# ML estimates for materials that may not exist

formula, symmetry, system, method, remark, ionization potential [eV]
K2PuO3, C2/m, (10-1) surface, ML-r2SCAN, -, 2.58
Ba4MgS5(210), I4/m, -, ML-r2SCAN, -, 4.38
NaMgYTeSe2, Imm2, (010) surface, ML-r2SCAN, -, 4.78
NaZn2AlS4(102), I-42m, -, ML-r2SCAN, -, 5.94
Dy2CBr2, P-3m1, (0001) surface, ML-r²SCAN+rVV10, 4f levels left out, 5.81
ZnBeGeSiN4, Pc, (010) surface, ML-r2SCAN, -, 5.83
Mg2SbN3(010), Cmc21, -, ML-r²SCAN+rVV10, -, 5.22
Sc2Mo3N6(10-11), P63/mcm, -, ML-r2SCAN, -, 3.81
Cs4K6Li3Si7Ge6(110), Imma, -, ML-r2SCAN, -, 2.33
Sc4AlTlCuAuS8(20-3), P2/m, -, ML-r²SCAN+rVV10, -, 5.22
KGd4H3Br8(011), P21/m, -, ML-r2SCAN, -, 3.67
BiFeS3, Pcca, (012) surface, ML-r²SCAN+rVV10, -, 5.77
Sc2O3(110), Cmcm, -, ML-r²SCAN+U+rVV10, -, 6.62
BaCa4S5(001), I4/mmm, -, ML-r2SCAN, -, 4.55
CdMg2O3, Cmc21, (010) surface, ML-r2SCAN, -, 5.79
KRuI3(031), Pnma, -, ML-r²SCAN+rVV10, -, 4.92
YCoB2O6, P21/c, (10-2) surface, ML-r²SCAN+U, -, 6.42
Ba2MgO3(010), C2/c, -, ML-r²SCAN+rVV10, -, 3.03
NiP2O6(010), P-1, -, ML-r²SCAN+U, -, 8.49
NiCoMnMo4B7N7Se2S6Cl6(0001), P-3, -, ML-r²SCAN+rVV10, -, 5.80
HfWO3, R-3, (0001) surface, ML-r²SCAN+U, -, 4.54
BaSeO3(100), P21/c, -, ML-r2SCAN, -, 5.71
MgB4O7(11-22), P6122, -, ML-r2SCAN, -, 7.39
Na2SnSe2(100), Pbcn, -, ML-r²SCAN+rVV10, -, 4.37